Estimates for ideal, clean interfaces

P-4m2 InGaSb2(001) [zincblende (100)] on Fm-3m SrS(100)
functional: ML-r2SCAN+rVV10
work of interfacial separation: 0.7 J m⁻²

Zr9S2(001)/Na(100) junction
functional: ML-r2SCAN+rVV10
work of interfacial separation: 1.2 J m⁻²

NiSi2(111)/MoN(11-20) junction
functional: ML-r2SCAN+rVV10
work of interfacial separation: 2.7 J m⁻²

Fm-3m Ir(100) on I-4 Cu2ZnSnS4(001)
functional: ML-r2SCAN+rVV10
remark: this method failed a lab check: work of separation
work of interfacial separation: 2.3 J m⁻²

P6222 NbSi2(10-11) on Cmcm ScSi(001)
functional: ML-r2SCAN+rVV10
work of interfacial separation: 2.3 J m⁻²

P-6m2 TaN(10-10) on Fm-3m PbS(110)
functional: ML-r2SCAN+rVV10
remark: this method failed a lab check: work of separation
work of interfacial separation: 0.7 J m⁻²

RuAl(100)/ScB2(11-20) junction
functional: ML-r2SCAN+rVV10
work of interfacial separation: 5.9 J m⁻²

Ir(111) on W-ended WC(0001) (tungsten carbide structure)
functional: ML-r2SCAN+rVV10
remark: this method has passed no lab check, and failed one on pairs that react
work of separation (WoS): 6.1 J m⁻²

LaB6(111)/Cu2MgSiS4(110) junction
functional: ML-r2SCAN+rVV10
remark: this method failed a lab check: work of separation
work of interfacial separation: 0.9 J m⁻²

MoO3(100)/LaP(100) junction
functional: ML-r2SCAN+rVV10
work of interfacial separation: 0.9 J m⁻²

Ta5Si3(110)/NbRuSb(110) junction
functional: ML-r2SCAN+rVV10
remark: this method failed a lab check: work of separation
work of interfacial separation: 3.7 J m⁻²

P4132 Mo3Al2C(110) on I4/mmm TiAl3(001)
functional: ML-r2SCAN+rVV10
work of interfacial separation: 3.7 J m⁻²

CaSnO3(001)/In(101) interface
functional: ML-r2SCAN+rVV10
remark: this method failed a lab check: a work of adhesion's change between two substrates
work of separation (WoS): 1 J m⁻²

Na3AgO2(001)/BaO2(001) junction
functional: ML-r2SCAN+rVV10
work of interfacial separation: 0.6 J m⁻²

Pm-3m NbIr3(100) on Im-3m Li(100)
functional: ML-r2SCAN+rVV10
work of interfacial separation: 3.4 J m⁻²

TiRu(100)/Sr2TiO4(001) junction
functional: ML-r2SCAN+rVV10
remark: this method failed a lab check: work of separation
work of interfacial separation: 1.5 J m⁻²

I4/mmm NbGa3(001) on Cmce BaSiN2(010)
functional: ML-r2SCAN+rVV10
remark: this method failed a lab check: work of separation
work of interfacial separation: 0.6 J m⁻²

Fe(110) on Pd2Si(11−21) (Fe2P structure)
functional: ML-r2SCAN+rVV10
remark: this method has passed no lab check, and failed one on pairs that react
work of separation (WoS): 3.9 J m⁻²

SrAg5(0001)/ZrIr3(111) junction
functional: ML-r2SCAN+rVV10
work of interfacial separation: 3 J m⁻²

W2C(010)/NdCd(111) junction
functional: ML-r2SCAN+rVV10
work of interfacial separation: 3.7 J m⁻²

SrBiO3(010)/cubic ZrO2(110) junction
functional: ML-r2SCAN+rVV10
work of interfacial separation: 1.9 J m⁻²

Pt2Ge3(001)/CaO(100) junction
functional: ML-r2SCAN+rVV10
remark: this method failed a lab check: work of separation
work of interfacial separation: 1.1 J m⁻²

Cr3Si(100)/TiRu(110) junction
functional: ML-r2SCAN+rVV10
work of interfacial separation: 4.7 J m⁻²

AlF3(10−10)/Al(001) interface
functional: ML-r2SCAN+rVV10
remark: this method failed a lab check: a work of adhesion's change between two substrates
work of separation (WoS): 0.3 J m⁻²